Crystal & Symmetry & Theory & Average volume per atom [Å³ per atom] \\
\hline
lanthanum gold hafnium germanide La₃AuHf₃Ge₂ & P6̄2m & ML-r²SCAN & 24.9 \\
Hf₄AlTc₄Sn₂C & F222 & ML-GGA-PBEsol & 16.7 \\